Please note that all values here are machine-learned estimates of the indicated method's results, not actual calculations or measurements. Some random noise has been added.

We report the estimated DFT-HSE06 interstitial trapping energy (energy before capture minus energy after, neutral charge states throughout) for Ge containing an interstitial Ni atom attached to the vacancy-centred SV cluster as about 3.21 eV.
The short answer is that the estimated DFT-HSE06 association energy for neutral pair from neutral constituents (> 0 is attractive) for the silicon-beryllium pair (Si_S–Be_Mo) in molybdenite (MoS₂) (No. 194) is 1.42 eV.
Here the relaxed separation energy per unit area for Ag(001) on Ti2N(101) with an amount of F equivalent to 0.20 ML where the two meet (remark: not checked against measurements) is given by estimated DFT-r2SCAN as 1.20 J/m2.
The estimated DFT-r2SCAN number for the segregation energy per atom (most stable interface position minus a position inside the semiconductor) of Sb substituting for Si at the plane of contact between HfB2 and Si(100) (remark: an idealized interface) is -1.2 eV.
Evaluating the complex binding energy (neutral defects, energy cost of separating the pair) for a complex of a substitutional Cd impurity at the Si site and a F interstitial (Cd_Si–F_i) in zinc-blende Si0.5Ge0.5 (F-43m, ordered mixed crystal) with estimated DFT-HSE06 gives about 1.2 eV.
The estimated DFT-HSE06 data give the E_b (positive = bound) for neutral pair from neutral constituents for a complex of a substitutional Br impurity at the O site and a substitutional vanadium impurity at the Ga site in monoclinic gallia as -1.0 eV.
In the case of a film of Bi(0001) on NbO(110) with 10.0 atoms/nm² of Cl at the interface (remark: not checked against measurements), the relaxed separation work (lower of the values for leaving the impurity on the film or on the substrate) from estimated DFT-r2SCAN is 0.2 J/m2.
Note on the Al<sub>In</sub>-Vac<sub>O</sub> complex in IGZO (P2/m, No. 10, modeled as an ordered alloy): binding energy (positive if they attract) (between neutral defects) with estimated DFT-HSE06 is 0.3 eV.
The estimated DFT-r2SCAN functional places the interface segregation energy (referenced to the dopant inside the semiconductor, negative if the best interface site attracts it) for the a-Y0.6B0.4O1.5/Si(100) interface with a single Be atom replacing Si (remark: an idealized interface; a learned potential made the glass) at -1.1 eV.
At the estimated DFT-HSE06 level, the incremental binding energy (separate cluster and interstitial minus the combined complex, all neutral) for diamond-cubic Ge containing an interstitial Fe atom attached to a vacancy decorated with three N on adjacent substitutional sites is about 1.7 eV.
The segregation energy (best interface site versus semiconductor bulk, negative values favour pile-up) for an interface between LaSi and Ge(100) containing a substitutional Be atom (remark: an idealized interface), according to estimated DFT-r2SCAN, is -0.9 eV.
